{"formula": "crystalline W3AlC4 on amorphous Al2O3 with 4.5 O/nm² between them", "xc": "ML-r²SCAN", "remark": "a learned potential made the glass; this method failed a lab check", "effective work function [eV]": 4.31}
{"formula": "Ir3Ga4Al", "sg": "P-4n2", "xc": "ML-r²SCAN", "shear modulus [GPa]": 80}
{"formula": "ZnSnSiO5", "sg": "Pnma", "case": "O migration by the vacancy mechanism, charge: -2, path: the easiest", "xc": "ML-HSE06 on a learned potential's paths", "migration barrier [eV]": 0.82}
{"formula": "TiS2(0001) (P-3m1) covered by NiSb(10-10) (P63/mmc)", "xc": "ML-r²SCAN+rVV10 with HSE06 band edges", "remark": "this method failed a lab check", "electron barrier [eV]": 0.29}
{"formula": "In0.375Al0.25Ga0.375As/Al0.125In0.875P interface on a (001) InP substrate", "xc": "ML-HSE06+SOC", "remark": "this method failed a lab check", "hole barrier from the first layer into the second [eV]": 0.39}
{"formula": "P63mc ZnS(10-10) [4H polytype] on Fd-3m Ge(100)", "xc": "ML-r²SCAN+rVV10", "remark": "this method failed a lab check", "work of separation [J/m²]": 0.89}
{"formula": "Pt(001)/δ-MoN-structured MoN(10−11) interface", "xc": "ML-r²SCAN+rVV10", "remark": "this method failed a lab check", "work of separation [J/m²]": 4.01}
{"formula": "La3In2Ni2Sn4Ir4", "sg": "R-3m", "case": "(0001) surface", "xc": "ML-r²SCAN+rVV10", "work function [eV]": 3.79}